Estimated by a model fitted to DFT

Crystal, Space group, System, Method, Remark, Result
HfZrO4, Pc, "nearest-neighbour pair of the Ta_Hf substitutional defect and the Be_Zr substitutional defect, an ordered alloy", ML-predicted HSE06, shallow levels aren't counted, thermodynamic charge transition level (-3/-5) from the valence band 5.36 eV
hexagonal La2O3, -, Ta_La substitution beside Sn in place of one La atom, ML-estimated HSE06, -, binding energy at E_F = the conduction band's bottom 0.13 eV
wurtzite ZnO, P63mc, one N atom in place of a host O atom as a nearest neighbour of an extra N atom between lattice sites, estimated HSE06, -, binding energy for E_F pinned at the conduction band's bottom -0.34 eV
wurtzite AlN, -, substitutional Na on the Al site and a single Si atom replacing Al on neighbouring sites, estimated HSE06, shallow levels aren't counted, transition level for +1/0 relative to the VBM 0.76 eV
rock-salt MgO, -, substitutional As on the Mg sublattice paired with Ga on the Mg site, ML-predicted HSE06, shallow levels aren't counted, energy of the 0/-1 transition above the valence band top 5.68 eV
HfSiO4, I41/amd, La_Hf-Sn_Hf pair, ML-HSE06, shallow levels aren't counted, "0/-1 level, VBM-referenced 0.61 eV"
rhombohedral LaAlO3, R-3c, nearest-neighbour pair of Ni at a site normally held by Al and substitutional Hf on the Al site, surrogate HSE06, shallow levels aren't counted, +1/0 level relative to the VBM 1.46 eV
zinc-blende BAs, -, Cl on As's site next to I on As's site, surrogate HSE06, -, neutral complex dissociation energy 0.63 eV